A machine-learned model estimated all of the following values to approximate the stated functional; they are not calculations or measurements. Some random noise has been added.

The neutral binding energy (referenced to the two isolated neutral defects, positive if pairing is favoured) for ML MoSe2 containing Cl on the Se sublattice and one Cr atom adsorbed on the sheet as nearest neighbours, according to ML-HSE06, is about 2.1 eV.
Using ML-HSE06, we find that the pair binding energy (> 0 is attractive) for neutral pair from neutral constituents for scandium at the beryllium position neighboring an interstitial vanadium atom in wurtzite BeO (P63mc) is -0.19 eV.
The ML-HSE06 number for the binding energy (positive if they attract) (between neutral defects) of the Sr-vacancy pair (Sr_B–Va_B) in zinc blende BN is 3.1 eV.
If ML-HSE06 is used for a defect pair of a Ru interstitial and an O atom occupying a N lattice site (Ru_i–O_N) in h-BN (P63/mmc, No. 194), the resulting binding energy (positive if they attract) (between neutral defects) is about 1.7 eV.
Checked the ML-HSE06 binding energy of the complex (neutral defects, > 0 is attractive) for a lithium–sulfur defect pair (Li(i)–S(i)) in cubic In2O3 and got 1.1 eV.
ML-HSE06 binding energy E_b for neutral defects (isolated defects minus complex) for the Cᵢ–C_{O} pair in fluorite cerium(IV) oxide: 3.41 eV.
Estimated binding energy (neutral defects, positive if bound) for the Se-Na pair (Se(O)–Na(Ga)) in beta-Ga2O3 (ML-HSE06): about 0.3 eV.
For Ga substituting for W directly beside a single C adatom in ML WSe2, the ML-HSE06 binding energy (cost of moving the two defects far apart, all species neutral) is 2.3 eV.
The table lists the ML-HSE06 pair binding energy (positive means attraction) for neutral pair from neutral constituents for a vanadium atom occupying a silicon lattice site neighboring a bismuth atom occupying a silicon lattice site in 4H-CSi as 0.8 eV.
Entry for the Hf-Ti pair (Hf_{B}–Ti_{B}) in h-boron nitride (P6₃/mmc, No. 194): ML-HSE06 binding energy Eb for neutral pair from neutral constituents (> 0 is attractive) = 1.5 eV.
In ML-HSE06, the pair binding energy (neutral defects, positive means attraction) associated with interstitial Cr next to interstitial F in zinc-blende InP (F-43m) is 1.2 eV.
With the ML-HSE06 functional, the binding energy Eb for neutral pair from neutral constituents (isolated defects minus complex) for a pair made of In replacing W and the Se vacancy in 2H-WSe2 (P6_3/mmc, hexagonal) works out to 1.2 eV.
Within the ML-HSE06 approximation, the pair binding energy for neutral pair from neutral constituents (positive if bound) for the vacancy–Sr complex (V<sub>Hf</sub>–Sr<sub>Hf</sub>) in HfZrO<sub>4</sub> (Pc, atomically ordered alloy) takes the value about 0.19 eV.
